# Output of a DFT surrogate

Ca_Sc in ScAgBaSe3 (space group P2_1/m) (in the growth limit that most favours this defect) was studied in ML-r2SCAN+rVV10 with HSE06 band edges (remark: further charges may be stable), where its defect formation enthalpy with the Fermi energy at midgap equals 0.0 eV.
TmCsS2 (space group P6_3/mmc) was studied in ML-r2SCAN and r2SCAN+rVV10, where its high-frequency dielectric constant ε∞ equals 4.7.
(ZrO2)0.511(TiO2)0.352(Y2O3)0.136 glass was studied in ML-r2SCAN+rVV10 (remark: a learned potential made the glass), where its density equals 5.0 g/cm3.
C18H22TiO14 (space group P-1) was studied in ML-r2SCAN+rVV10, where its hole effective mass mh* equals 9 mₑ.
a (01-1)-oriented C30H30HgN4 surface (space group P-1) was studied in ML-DFT-r2SCAN, where its ionization potential equals 5.2 eV.
Co and Ga on each other's sites in CoGa (space group Pm-3m) (charge: 0) was studied in ML-DFT-r2SCAN, where its antisite pair formation energy (nearby sites) equals 2.2 eV.
Within ML-HSE06 + spin-orbit coupling, In0.5Ga0.5As0.1875P0.375Sb0.4375/Ga0.875In0.125As on InP(110) (remark: this method failed a lab check) is found to have a valence band offset of In0.5Ga0.5As0.1875P0.375Sb0.4375 with respect to In0.125Ga0.875As of 0.3 eV.
the RuAl(100) [Pm-3m]/Co2B(110) [I4/mcm] interface was studied in ML-r2SCAN+rVV10 (remark: this method failed a lab check), where its work of separation equals 6.2 J m-2.
Sc0.84Al0.16O0.409N0.727 glass was studied in ML-r2SCAN+rVV10 (remark: a learned potential made the glass), where its density equals 3.7 g/cm3.
Al3InP4 (space group Cm) was studied in ML-DFT-r2SCAN, where its high-frequency dielectric constant ε∞ equals 7.8.
The (01-1) surface of Fe3Al3Zn2 (space group P-1) was studied in ML-DFT-r2SCAN, where its work function φ equals 4.4 eV.
Within ML-DFT-r2SCAN, TiZr in contact with a-Al2O3 (remark: a learned potential made the glass) is found to have an unrelaxed W_sep of 4.0 J m-2.
Within ML-HSE06+D3, Cs3Y6MnCu3S13 (space group R32) is found to have a predicted bandgap energy of 2.5 eV.
Fe6ScZr2Hf2Lu (space group P-6m2) was studied in ML-DFT-r2SCAN, where its formation energy from the elements equals -0.1 eV atom⁻¹.
CrScMgS4 (space group Imma) was studied in ML-HSEsol, where its formation energy from the elements equals -1.6 eV atom⁻¹.
Within ML-r2SCAN+rVV10, Cu(001) on NiGe(210) (MnP structure) (remark: this method failed a lab check) is found to have a work of separation of 2.6 J m-2.